{"formula": "ordered Cs0.5Rb0.5InCl4", "sg": "#82", "xc": "ML-r2SCAN and r2SCAN+rVV10", "static permittivity": 5.48}